ML estimates for known or invented materials (not simulated directly)

ML-r²SCAN run on scandium hafnium iridium silicide (Sc2HfIr3Si3) (Amm2) finished: plasma frequency = 4.0 eV
ML-r²SCAN run on Tm5Zr5Al2Zn8 (Imm2) finished: plasma frequency = 2.0 eV
ML-r²SCAN run on Rh5Sn2 (Ibam) finished: plasma frequency = 2.8 eV
ML-r²SCAN run on Mg2NiZn (Imm2) finished: plasma frequency = 6.0 eV
ML-r²SCAN run on In-Mg-Zr compound InMgZr (Pmmn) finished: plasma frequency = 3.6 eV
ML-r²SCAN run on Y-Au-Zn compound YAu7Zn5 (Imm2) finished: plasma frequency = 5.0 eV
ML-r²SCAN run on La3Ir2Ge3 (Cmcm) finished: plasma frequency = 2.5 eV
ML-r²SCAN run on Zr-Mn-Pd compound ZrMnPd6 (Fm-3m) finished: plasma frequency = 4.0 eV
ML-r²SCAN run on Ti-Pt-Cu compound Ti8Pt3Cu (P4/mmm) finished: plasma frequency = 3.8 eV
ML-r²SCAN run on samarium gallium germanide (Sm3Ga2Ge3) (Cmcm) finished: plasma frequency = 2.8 eV
ML-r²SCAN+rVV10 run on cobalt platinum sulfide (CoPtS4) (C2/m) finished: plasma frequency = 3.2 eV
ML-r²SCAN run on ytterbium nickel germanide (YbNiGe2) (Cmcm) finished: plasma frequency = 4.1 eV
ML-r²SCAN run on La-Ti-Mn compound LaTi3Mn8 (P3m1) finished: plasma frequency = 1.5 eV
ML-r²SCAN run on Ag2MnHf5 (I4/mmm) finished: plasma frequency = 3.2 eV
ML-r²SCAN run on Nb-Ta-Mo compound NbTa2Mo (Fm-3m) finished: plasma frequency = 8.2 eV
ML-r²SCAN run on La2Ni4AgGe3 (P-4m2) finished: plasma frequency = 3.7 eV
ML-r²SCAN run on ordered ScSe0.5S0.5 (P63/mmc) finished: plasma frequency = 2.6 eV
ML-r²SCAN run on Ti-V-Rh-Zn compound TiVRhZn (F-43m) finished: plasma frequency = 1.4 eV
ML-r²SCAN run on Ca-Zn-Cu-Au compound CaZnCu2Au2 (P21/m) finished: plasma frequency = 5.3 eV
ML-r²SCAN+rVV10 run on Ce8 Pa1 S5 Se5 Si1 (R-3m) finished: plasma frequency = 1.3 eV
ML-r²SCAN run on Co-Cu-Mg compound CoCuMg3 (P-3m1) finished: plasma energy in r2SCAN = 4.5 eV
ML-r²SCAN run on Ba9Sr4Ca5SiPt2 (P-42m) finished: plasma frequency = 1.4 eV
ML-r²SCAN run on La-Y-Ag compound LaY2Ag (P4mm) finished: plasma frequency = 2.8 eV
ML-r²SCAN run on B1 Be3 C1 (C2/m) finished: plasma frequency = 4.8 eV
ML-r²SCAN run on ordered Ta2.5Nb0.5Rh8 (Pcca) finished: plasma frequency = 4.2 eV
ML-r²SCAN run on copper nitride (CuN) (Pmma) finished: plasma frequency = 3.7 eV
ML-r²SCAN run on Ca-Ni-Sn compound CaNiSn4 (Cmcm) finished: plasma frequency = 4.8 eV
ML-r²SCAN run on Nb3Zn2N (P4132) finished: plasma frequency = 1.6 eV
ML-r²SCAN run on Cu2 La2 Mg1 P4 Pt5 (P1) finished: plasma frequency = 2.7 eV
ML-r²SCAN run on La-Pa-Nb-Os compound LaPaNbOs2 (F-43m) finished: plasma frequency = 3.7 eV
ML-r²SCAN run on Ba-Ca-Cu-Sn compound BaCaCu2Sn2 (P-3m1) finished: plasma frequency = 3.9 eV
ML-r²SCAN run on Au3 Ca1 Ge18 Pt3 Sr1 (I4/mmm) finished: plasma frequency = 3.5 eV